Estimated by a model fitted to DFT

When mobile interstitial Br in charge state +3 in anatase TiO2 is calculated with ML-r2SCAN, the migration barrier is 1.27 eV.
When the first-neighbour pair formed by N on the Si sublattice and F occupying one Si site in 4H-SiC is calculated with surrogate HSE06 (remark: shallow levels aren't counted), the transition level below conduction band (+1/0) is 1.73 eV.
When a single Re atom replacing Si and an interstitial O atom side by side in α-quartz SiO2 is calculated with surrogate HSE06 (remark: shallow levels aren't counted), the transition level above valence band (+3/+2) is 0.05 eV.
When P on O's site next to interstitial H in baddeleyite-type HfO2 is calculated with ML-estimated HSE06 (remark: shallow levels aren't counted), the +4/+2 level relative to the VBM is 1.96 eV.